Machine-learning estimates, not calculations

Formula & Functional & Remark & W_sep [J m⁻²] \\
\hline
orthorhombic TiGe2(010)/orthorhombic IrGe(001) interface & estimated r2SCAN+rVV10 & - & 2.6 \\
Cmcm YSi(111) on P63mc CdSe(10-10) & estimated r2SCAN+rVV10 & this method failed a lab check: work of separation & 1 \\